Estimates, from a fitted model

ML-estimated band gap [eV]:
As2Hf2O9 | 5.51
Sr0.7Ca0.3LuO2Br | 5.36
InFeSiO4 | 2.70
Sm2FeSe4 | 0.77
PbFeSeS6 [P4_2nm] | 1.24
KTb2Cu0.3Ag0.7S4 | 2.03
Mn0.4Sn1.6O3 [Pbca] | 2.30
AlTlSe1.7S0.3 | 2.09
Sr3Ta2Cd5Sb4O23 | 3.68
NdCr0.3Al0.7O3 | 3.81
Ca2ZnSi2S6O | 4.21
Cl0.47Br0.53O3 | 4.52
Ta1.9Mg0.1O5 | 4.20
CdS2O5 | 4.54
BaLiBSe3 | 2.76
Cu0.88Ga0.0815Al0.7335Ge0.17Se2 | 1.80
LaSiAgSe4 | 2.45
Ag2NiSn0.95Te0.05Se4 | 0.85
AlSiAgTe4 [I-4] | 1.75
Ni2NBr | 1.62
K0.7Rb0.3MnSb | 0.84
C0.96Si0.04 | 4.54
Al0.9Ga0.1N | 5.67
Na4Zn(GeSe3)2 [C2] | 2.46